Machine-learning estimates, not calculations

With surrogate r2SCAN+rVV10, we obtain for the rhombohedral Zr$_3$O(10-11)/cubic Si(100) interface (remark: this method failed a lab check: work of separation) a work per unit area to separate the interface into two free surfaces of 3.51 J m-2. With surrogate r2SCAN+rVV10, we obtain for the orthorhombic Nb$_2$B$_3$(010)/β-WP$_2$(021) interface a work per unit area to separate the interface into two free surfaces of 3.92 J m-2. With surrogate r2SCAN+rVV10, we obtain for the orthorhombic OsAs$_2$(010)/cubic ZrO$_2$(111) interface a work per unit area to separate the interface into two free surfaces of 0.88 J m-2. With surrogate r2SCAN+rVV10, we obtain for a Sn(100)/fluorite-structured CdF$_2$(111) stack (remark: this method failed a lab check: a work of adhesion's change between two substrates) a reversible work per unit area to separate the interface into two free surfaces of 0.52 J m-2. With surrogate r2SCAN+rVV10, we obtain for a Pt(001)/lithiophosphate-structured Li$_3$PO$_4$(010) stack (remark: this method failed a lab check: a work of adhesion's change between two substrates) a reversible work per unit area to separate the interface into two free surfaces of 0.76 J m-2. With surrogate r2SCAN+rVV10, we obtain for I4/m Zr5Te4(100) on Im-3m Mo(110) a work per unit area to separate the interface into two free surfaces of 1.93 J m-2. With surrogate r2SCAN+rVV10, we obtain for the cubic Laves phase ScNi$_2$(111)/trigonal SrMg$_2$N$_2$(0001) interface (remark: this method failed a lab check: work of separation) a work per unit area to separate the interface into two free surfaces of 1.84 J m-2. With surrogate r2SCAN+rVV10, we obtain for the hexagonal TiSe(10-10)/cubic RbI(100) interface (remark: this method failed a lab check: work of separation) a work per unit area to separate the interface into two free surfaces of 0.17 J m-2. With surrogate r2SCAN+rVV10, we obtain for the cubic SrO(100)/cubic ZnS(100) interface a work per unit area to separate the interface into two free surfaces of 1.16 J m-2. With surrogate r2SCAN+rVV10, we obtain for the B2 TiRe(110)/orthorhombic Zn$_2$SnO$_4$(100) [spinel (110)] interface (remark: this method failed a lab check: work of separation) a work per unit area to separate the interface into two free surfaces of 2.87 J m-2. With surrogate r2SCAN+rVV10, we obtain for the orthorhombic Ni$_3$B(010)/rhombohedral YOF(0001) interface (remark: this method failed a lab check: work of separation) a work per unit area to separate the interface into two free surfaces of 0.85 J m-2. Calculations on the tetragonal MnIr(110)/hexagonal AuSn(0001) interface with surrogate r2SCAN+rVV10 yield a work per unit area to separate the interface into two free surfaces of 2.99 J m-2. With surrogate r2SCAN+rVV10, we obtain for the cubic MgPd(111)/cubic GaN(110) interface (remark: this method failed a lab check: work of separation) a work per unit area to separate the interface into two free surfaces of 1.93 J m-2. With surrogate r2SCAN+rVV10, we obtain for the cubic Laves phase NdPt$_2$(110)/hexagonal Hf(10-11) interface a work per unit area to separate the interface into two free surfaces of 4.1 J m-2. Calculations on a Ni(001)/anti-CdI2-structured Nb$_2$C(01−11) stack with surrogate r2SCAN+rVV10 (remark: this method has passed no lab check, and failed one on pairs that react) yield a reversible work per unit area to separate the interface into two free surfaces of 4.24 J m-2. Calculations on an Au(111)/anti-CdI2-structured Nb$_2$C(01−11) stack with surrogate r2SCAN+rVV10 (remark: this method has passed no lab check, and failed one on pairs that react) yield a reversible work per unit area to separate the interface into two free surfaces of 3 J m-2.